{"compound": "TiTaNiV", "space_group": "P4mm", "method": "ML-DFT (r2SCAN)", "resistivity times mean free path along worst axis [×10⁻¹⁶ Ω m²]": 14}
{"compound": "MoNi2O11Ti4W", "space_group": "P2_1/c", "method": "ML-r2SCAN+U shifted to the HSE06 gap", "refractive index at long wavelengths": 2.7}
{"compound": "Al5BiCa5", "space_group": "P-6m2", "method": "ML-DFT (r2SCAN)", "absorption of a small sphere in water (400 to 700 nm) [μm²/μm³]": 16}
{"compound": "CrMgO4", "space_group": "Cmcm", "system": "for T = 300 K", "method": "ML-DFT (r2SCAN)", "median speed (heat carriers) [km/s]": 3.3}
{"compound": "AlBO4Sn", "space_group": "Pnma", "system": "for T = 300 K", "method": "ML-r2SCAN+U", "lattice thermal conductivity [W/(m K)]": 8}
{"compound": "IrNi2O5", "space_group": "Pc", "method": "ML-r2SCAN+U", "spin polarisation of current [%]": 81}
{"compound": "Mg2Rh2Zn3", "space_group": "C2/m", "method": "ML-DFT (r2SCAN)", "remark": "probably metallic, and in good metals electrons carry most of the heat", "minimum lattice thermal conductivity [W/(m K)]": 0.8}
{"compound": "Tm2Mg3Sc", "space_group": "P4/mmm", "method": "ML-DFT (r2SCAN)", "remark": "4f moments left out", "net magnetic moment [μB per atom]": 0.00}